Estimated by a model fitted to DFT

interface between Sr (001) and C54-type TiSi<sub>2</sub> (111) by ML-r²SCAN+rVV10 (remark: this method has passed no lab check, and failed one on pairs that react) => work of separation 1.57 J/m²
TaON (100) (P2<sub>1</sub>/c)/YAlO<sub>3</sub> (100) (Pnma) by ML-r²SCAN+rVV10 => work of separation 1.46 J/m²